However they are worded, all statements below give machine-learned estimates of the named method's results, not calculations or measurements. Some random noise has been added.

[estimated r2SCAN] The relaxed interfacial work of separation for the interface between Na(110) and TiSi2(001) (C54 structure) containing 7.1 atoms/nm² of O (remark: not checked against measurements) is 1.36 J/m2.
Using estimated HSE06, we find that the binding energy of the added interstitial for an extra Ni atom between lattice sites held at a dopant-vacancy complex of composition Te2V in Ge (Fd-3m) (remark: all defects neutral) is 2.35 eV.
The binding energy (energy released when two neutral defects form a neutral pair) for a single C interstitial next to Cd at a site normally held by Ga in InGaAs2 (P-4m2), according to estimated HSE06, is 0.9 eV.
Checked the estimated r2SCAN dopant segregation energy for the Te_Si substitutional defect at the buried interface of amorphous Hf2La2O7-covered Si(001) (remark: an idealized interface; a learned potential made the glass) and got about -0.49 eV.
In the estimated r2SCAN description of Pd(111) on α-MoB-type MoB(112) with a sheet density of 2.6e14 Ti atoms per cm² trapped beneath the film (remark: not checked against measurements), the film-substrate work of separation (including relaxation, with the impurity remaining on the surface where it is more stable) is 3.1 J/m2.
The dopant segregation energy (positive if the dopant prefers the semiconductor interior to every interface site) obtained with estimated r2SCAN for one Ge atom in place of a host Si atom at the plane of contact between alpha-FeSi2 (tetragonal) and Si(001) (remark: an idealized interface) is about -0.1 eV.
Q: What is the estimated HSE06 pair dissociation energy (energy needed to split the neutral pair into isolated neutral defects) for interstitial vanadium and S at an interstitial site in adjacent positions in the Si lattice? A: about 0.9 eV.
For a system consisting of monolayer MoSe2 with an added Ta atom on top of the layer sitting right next to a vacancy on the Se sublattice, the estimated HSE06 pair binding energy (energy of the isolated neutral defects minus that of the neutral pair) is about 2.4 eV.
The value we adopt for the estimated HSE06 trap binding energy (last interstitial only, all species neutral, positive if trapped) of one vanadium atom in an interstitial position added to a monovacancy with one B substituted in its first shell in silicon is about 3.92 eV.
